ML estimates for real and hypothetical materials (not calculations):

| Formula | Method | Interfacial energy per unit area (γ_int) [J/m²] |
|---|---|---|
| lutetium diboride/silicon(001) stack, with interfacial W | ML-DFT-r2SCAN | 1.32 |
| nitinol/α-Ga2O3(0001) stack | ML-DFT-r2SCAN | -3.86 |
| scandium monogermanide/zinc sulfide (001) stack | ML-DFT-r2SCAN | -1.00 |
| Sc3Si5/3C-SiC(110) stack | ML-DFT-r2SCAN | 1.88 |
| ditungsten boride/zinc selenide (001) stack | ML-DFT-r2SCAN | 2.16 |
| iridium monosilicide/3C-SiC(001) stack | ML-DFT-r2SCAN | 1.47 |
| ScGa/InGaAs2(001) stack | ML-DFT-r2SCAN | -0.48 |
| antimony/H-terminated diamond(001) stack | ML-DFT-r2SCAN | 0.66 |